Estimated by a model fitted to DFT

With ML-r²SCAN+rVV10, we obtain for P63/mmc Zr(0001) grown on Pnma CaSnO3(010) (remark: this method failed a lab check: work of separation) a work of separation per unit area of 5.05 J/m².
Calculations on P-6m2 TaN(11-20) on C2/c Ta2O5(100) with ML-r²SCAN+rVV10 (remark: this method failed a lab check: work of separation) yield a work of separation per unit area of 2.93 J/m².
With ML-r²SCAN+rVV10, we obtain for Pm-3m PrMg(100) grown on P-6m2 LiPd(10-11) a work of separation per unit area of 2.02 J/m².
Calculations on P4/mmm BaNb4O6(100) grown on P63/mmc ZrNi3(10-10) with ML-r²SCAN+rVV10 yield a work of separation per unit area of 3.25 J/m².
With ML-r²SCAN+rVV10, we obtain for Fm-3m Rh(111) on I4/mmm NbPd3(101) a work of separation per unit area of 5.43 J/m².
With ML-r²SCAN+rVV10, we obtain for P21/m ZrS3(001) grown on Fm-3m LiCl(100) a work of separation per unit area of 0.24 J/m².
With ML-r²SCAN+rVV10, we obtain for R-3 NaBiO3(0001) grown on P63/mmc K3P(10-10) a work of separation per unit area of 1.1 J/m².
With ML-r²SCAN+rVV10, we obtain for Pm-3m BaMoO3(111) on P63/mcm Ta5N6(0001) a work of separation per unit area of 2.79 J/m².
Calculations on P-6m2 ZrTe(11-20) grown on P-3m1 BaMg2P2(0001) with ML-r²SCAN+rVV10 (remark: this method failed a lab check: work of separation) yield a work of separation per unit area of 1.09 J/m².
Calculations on Cmmm Nb5B6(010) grown on P-3m1 HfSe2(0001) with ML-r²SCAN+rVV10 (remark: this method failed a lab check: work of separation) yield a work of separation per unit area of 1.79 J/m².
Calculations on P3121 IrGe4(0001) on P-3m1 PtTe2(0001) with ML-r²SCAN+rVV10 yield a work of separation per unit area of 0.86 J/m².
Calculations on Fd-3m LiGa(100) grown on I41/amd WB(112) with ML-r²SCAN+rVV10 yield a work of separation per unit area of 2.72 J/m².